Estimated by a model fitted to DFT

{"compound": "cubic ZnSe", "system": "Ge_Zn-K_i complex", "method": "ML-HSE06", "binding energy (attraction positive) for Ge_Zn(+2) + K_i(+1) → Ge_Zn–K_i(+3) [eV]": -0.74}
{"compound": "monoclinic HfO2", "system": "one Na atom in place of a host Hf atom and a single Hf atom replacing O side by side", "method": "ML-predicted HSE06", "reaction energy gain for Hf_O(-1) + Na_Hf(-3) → Hf_O–Na_Hf(-4) [eV]": 0.3}
{"compound": "bixbyite In2O3", "system": "Ca substituting for In next to the Al_In substitutional defect", "method": "ML-estimated HSE06", "binding energy for E_F pinned at mid-gap [eV]": 0.06}
{"compound": "wurtzite GaN", "space_group": "P63mc", "system": "1NN complex of interstitial K with Re at a site normally held by Ga", "method": "ML-predicted HSE06", "reaction energy gain for Re_Ga(0) + K_i(+1) → Re_Ga–K_i(+1) [eV]": 0.26}